Rough figures, taken from calculations and perturbed at random

| formula | space group | case | functional | remark | result |
|---|---|---|---|---|---|
| diamond-cubic germanium | - | Sb-vacancy complex (Sb_{Ge}–V_{Ge}) | approximate HSE06 hybrid DFT | - | transition level above valence band (-2/-3) 0.76 eV |
| A-type lanthanum oxide | - | Ge–vacancy complex (Ge_{La}–V_{O}) | approximate HSE06 hybrid DFT | - | transition level above valence band (+3/+1) 3.69 eV |
| magnesium oxide (MgO) | Fm-3m, cubic | magnesium divacancy (V_{Mg}–V_{Mg}) | approximate HSE06 hybrid DFT | - | transition level above valence band (-2/-3) 2.36 eV |
| low quartz (silica) | - | Ga–Hf complex (Ga_{Si}–Hf_{Si}) | approximate HSE06 hybrid DFT | Ga_Si–Hf_Si(+1) has rearranged away from the named sites; Ga_Si–Hf_Si(0) has rearranged away from the named sites; the host may rearrange around Ga_Si–Hf_Si(+1) | transition level above valence band (+1/0) -0.1 eV |
| beta-gallium oxide | C2/m, monoclinic | vacancy–H complex (V_{O}–H_{i}) | approximate HSE06 hybrid DFT | the atom fills the vacancy; at or just beyond a band edge in HSE06 | transition level above valence band (+1/-1) 4.51 eV |
| alpha-quartz germanium dioxide | P3_121, trigonal | Al–Y complex (Al_{Ge}–Y_{Ge}) | approximate HSE06 hybrid DFT | Al_Ge–Y_Ge can rearrange into a lower defect | transition level above valence band (-1/-2) 3.24 eV |
| zinc-blende SiGe | F-43m | Ga on Si's site next to interstitial F, an ordered alloy | approximate HSE06 hybrid DFT | Ga_Si–F_i(0) can rearrange into a lower defect; Ga_Si–F_i can rearrange into a lower defect | transition level above valence band (0/-2) 0.58 eV |
| diamond cubic Si | Fd-3m | Au on Si's site | approximate HSE06 hybrid DFT | at or just beyond a band edge in HSE06 | transition level above valence band (+2/+1) 0.02 eV |